Machine-learning estimates, not calculations

| Compound | Functional | Remark | Work of separation per unit area [J/m2] |
|---|---|---|---|
| film of Ge (100) [Fd-3m] on Cu2SiSe3 (010) [Cc] | ML-r2SCAN+rVV10 | - | 0.86 |
| Pm-3m LaCd(100) on Pm-3m FeCo(110) | ML-r2SCAN+rVV10 | - | 3.1 |
| film of MgB2 (10-11) [P6/mmm] on ScPtSb (110) [F-43m] | ML-r2SCAN+rVV10 | this method failed a lab check: work of separation | 1.97 |
| film of ZrO2 (111) [Fm-3m] on C (110) [Fd-3m] | ML-r2SCAN+rVV10 | - | 1.49 |